# Approximate values from a learned model for real and hypothetical materials (not simulated directly)

Ti2Ta3Rh (space group C2/m) by ML-DFT-r2SCAN -> plasma frequency 3.60 eV
Ca2La6AlZn3Cu12 (space group R-3m) by ML-DFT-r2SCAN -> plasma frequency 3.05 eV
SrTa4Te6 (space group Cmcm) by ML-DFT-r2SCAN -> plasma frequency 1.63 eV
Ag2Au4In3 (space group C2/m) by ML-DFT-r2SCAN -> plasma frequency 6.61 eV
MgAl2Si6 (space group Pm) by ML-DFT-r2SCAN -> intraband plasma energy at the r2SCAN level 1.93 eV
Ba4Rh4Se3S9 (space group I4mm) by ML-DFT-r2SCAN -> plasma frequency 1.94 eV
Co2N (space group P-1) by ML-DFT-r2SCAN -> plasma frequency 1.76 eV
PCuZnSi (space group Pmmm) by ML-DFT-r2SCAN -> plasma frequency 4.93 eV
Sc3MgCd4 (space group Im-3m) by ML-DFT-r2SCAN -> plasma frequency 3.83 eV
Ag3Au7Si4 (space group P-3) by ML-DFT-r2SCAN -> plasma frequency 4.04 eV
Sc2RuPt (space group P4/mmm) by ML-DFT-r2SCAN -> plasma frequency 4.67 eV
SbCuRh2Ga (space group Imm2) by ML-DFT-r2SCAN -> plasma frequency 4.85 eV
ZrCoCu2Ni6Pt6 (space group I-4) by ML-DFT-r2SCAN -> plasma frequency 3.50 eV
Ba2CaAg6 (space group P6/mmm) by ML-DFT-r2SCAN -> plasma frequency 4.27 eV
HfZr5Si4 (space group Amm2) by ML-DFT-r2SCAN -> plasma frequency 3.20 eV
LiZr2Pt6 (space group C2/m) by ML-r2SCAN+rVV10 -> plasma frequency 3.61 eV
Fe2PdAl3 (space group P4/mmm) by ML-DFT-r2SCAN -> plasma frequency 3.40 eV
Sc4NiGe3 (space group Pmm2) by ML-DFT-r2SCAN -> plasma frequency 2.91 eV
Cu3NiRu2Ga3 (space group P-62m) by ML-DFT-r2SCAN -> plasma frequency 4.15 eV
Y6Ni2Ir (space group Immm) by ML-DFT-r2SCAN -> plasma frequency 1.71 eV
GdCd2Sn (space group P4/mmm) by ML-DFT-r2SCAN -> plasma frequency 4.76 eV
TiCrMnIr (space group F-43m) by ML-DFT-r2SCAN -> plasma frequency 2.21 eV
SrIr2GeAs (space group I4mm) by ML-DFT-r2SCAN -> plasma frequency 3.73 eV
CaCoS (space group P4/nmm) by ML-r2SCAN+rVV10 -> plasma frequency 1.95 eV